# ML estimates for materials that may not exist (not simulated directly)

We ran ML-r2SCAN+rVV10 on Cd2SSe (space group R3m) and found that its average electron effective mass is 0.124 m₀. We ran ML-r2SCAN with HSE06 band edges on the Nb4N5/4H-SiC(000-1) interface (remark: this method failed a lab check) and found that its n-SBH is 1.64 eV. When YPd intermetallic (space group Pm-3m) is calculated with ML-r2SCAN+rVV10, the E_form is -0.89 eV atom⁻¹. When Ti_{Ge} in Fe2Ge3O9 (space group P63/m) is calculated with an ML model of the study of a defect (r2SCAN, against HSE06's band edges, with one trapped carrier's self-interaction removed) (remark: further charges may be stable), the energy of formation of the defect with the Fermi energy at the gap centre, in the growth limit that favours it is 0.50 eV. We ran ML-r2SCAN with HSE06 band edges on the Sr/O-terminated diamond(111) interface (remark: this method failed a lab check) and found that its n-SBH is 4.20 eV. We ran ML-r2SCAN+rVV10 on C4N5S3 (space group P-1) and found that its G-modulus is 8.3 GPa. We ran ML-r2SCAN with HSE06's shift on a-As0.55S0.32Ga0.13 (remark: a learned potential made the glass; this method failed a lab check) and found that its estimated Tauc band gap is 1.18 eV. When SrBa8Bi6 (space group I41/amd) is calculated with ML-r2SCAN+rVV10, the hole effective mass is 0.59 m₀. We ran ML-r2SCAN+rVV10 on LaTe3Au28S8 (space group P2/m) and found that its estimated band gap is 0.00 eV. When B-ended VB2(0001) (aluminium diboride type) covered by Sn(100) is calculated with ML-r2SCAN+rVV10 (remark: this method failed a lab check), the separation work is 1.72 J m⁻². We ran ML-r2SCAN with HSE06 band edges on P_{Al} in strontium calcium aluminum phosphide Sr2CaAl2P4 (space group C2/m) (remark: further charges may be stable) and found that its (+1/0) thermodynamic transition level above the valence band edge is 0.54 eV. When 2L-PtCSbH3O3 is calculated with ML-r2SCAN+rVV10 (remark: this method failed a lab check), the work of adhesion (W_ad) is 0.375 J m⁻². When RuY on amorphous ZrO2 is calculated with ML-DFT-r2SCAN (remark: a learned potential made the glass), the unrelaxed W_ad is 3.72 J m⁻². When CaCuP4O12 (space group C2/m) is calculated with ML-r2SCAN+U, the G-modulus is 28.8 GPa. We ran ML-r2SCAN+rVV10 on 1L-MoSe2 contacted by Mg(0001) and found that its work per unit area to rigidly separate the interface is 0.50 J m⁻². We ran ML-r2SCAN+rVV10 on Ac2Cu2Sb3As5(012) (space group P-1) and found that its work function Φ is 4.22 eV. When Sc2Ni3PdSi4 (space group P-3m1) is calculated with ML-DFT-r2SCAN, the plasma frequency is 4.65 eV. When Fe_{Cd} in cadmium iron telluride CdFe2Te4 (space group I-4) is calculated with ML-DFT-HSE06 (remark: further charges may be stable), the (0/-1) thermodynamic transition level above the valence band edge is 1.13 eV. When SiRuS (space group P63/m) is calculated with ML-DFT-r2SCAN, the static ε_r is 22.4. We ran ML-DFT-r2SCAN on tungsten containing dissolved tin at 450 kelvin and found that its GB segregation free energy is -1.55 eV. We ran ML-r2SCAN on a learned potential's paths on Te migration by the vacancy mechanism in ZrTe2 (space group Fm-3m) (charge: -2, path: the easiest) and found that its diffusion energy barrier is 1.18 eV. We ran ML-r2SCAN+rVV10 on F and O on each other's sites in SnPO3F (space group P21/c) (charge: 0) and found that its energy required to interchange two atoms on nearby lattice sites is 0.89 eV. When the junction between LaScO3 and LaAl0.5Sc0.5O3, pseudomorphic on Sr0.5Pb0.5TiO3(001) is calculated with an ML model of a dielectric-dependent hybrid with spin–orbit coupling (remark: this method failed a lab check), the VBO (LaScO3 − LaAl0.5Sc0.5O3) is 0.08 eV. We ran ML-DFT-r2SCAN on Zr7Bi (space group Fm-3m) and found that its E_form is -0.07 eV atom⁻¹.